Estimated by a model fitted to DFT

InP (indium monophosphide), Ba dopant on an In site neighboring a S dopant on a P site (Ba_In–S_P) / ML-predicted HSE06 hybrid DFT / pair binding energy (isolated defects minus complex) for n-type limit, EF = Ec 0.65 eV
ZnO (zinc monoxide), Mg dopant on a Zn site neighboring F in an interstitial position (Mg_Zn–F_i) / ML-predicted HSE06 hybrid DFT / pair binding energy (isolated defects minus complex) for (Mg_Zn–F_i)⁰ formed from Mg_Zn⁰ + F_i⁰ 0.31 eV
orthorhombic Si2N2O (disilicon dinitride oxide) (Cmc21), interstitial C (C_i) diffusion, orthorhombic, 2+ charge state / ML-predicted r2SCAN meta-GGA / migration barrier 1.42 eV
tetragonal SrTiO3 (strontium titanium trioxide) (I4/mcm), O-vacancy-assisted migration of O-site I, tetragonal, 3+ charge state / estimated r2SCAN meta-GGA / migration barrier 2.08 eV
h-boron nitride, Sn dopant on a B site neighboring a Sn dopant on a B site (Sn_B–Sn_B) / surrogate HSE06 hybrid DFT / pair binding energy (isolated defects minus complex) for (Sn_B–Sn_B)⁰ formed from Sn_B⁻ + Sn_B⁺ 1.26 eV
β-trisilicon tetranitride, Fe dopant on a Si site neighboring a S dopant on a N site (Fe_Si–S_N) / ML-predicted HSE06 hybrid DFT (remark: shallow levels aren't counted) / ε(-/3-) − Ev 5.59 eV
monoclinic hafnium(IV) oxide, In dopant on a Hf site neighboring a native O interstitial (In_Hf–O_i) / ML-predicted HSE06 hybrid DFT / pair binding energy (isolated defects minus complex) for (In_Hf–O_i)⁺ formed from In_Hf⁻ + O_i²⁺ 0.93 eV
hexagonal MoS2 (moly disulfide) (P63/mmc), interstitial Br (Br_i) diffusion, bulk 2H, 3+ charge state / ML-predicted r2SCAN meta-GGA / migration barrier 0.99 eV
wurtzite beryllium monoxide (P63mc), Sr dopant on a Be site neighboring an O vacancy defect (Sr_Be–Vac_O) / surrogate HSE06 hybrid DFT / pair binding energy (isolated defects minus complex) for (Sr_Be–Vac_O)²⁺ formed from Sr_Be⁰ + Vac_O²⁺ 3.35 eV
bixbyite diindium trioxide, Zr dopant on an In site neighboring Li in an interstitial position (Zr_In–Li_i) / surrogate HSE06 hybrid DFT / pair binding energy (isolated defects minus complex) for neutral defects -0.35 eV
cubic CaF2 (calcium difluoride) (Fm-3m), Ge dopant on a Ca site neighboring a Si dopant on a F site (Ge_Ca–Si_F) / estimated HSE06 hybrid DFT (remark: shallow levels aren't counted) / ε(2-/4-) − Ev 8.62 eV
rutile titanium(IV) oxide (P42/mnm), Cu in an interstitial position neighboring vanadium in an interstitial position / ML-HSE06 hybrid DFT (remark: shallow levels aren't counted) / ε(2+/+) − Ev 2.99 eV